Surrogate-model predictions

With ML-r2SCAN+rVV10, we obtain for a film of Ru(10-11) on TiAl(101) an ideal work of separation (W<sub>sep</sub>) of 5.66 J/m2.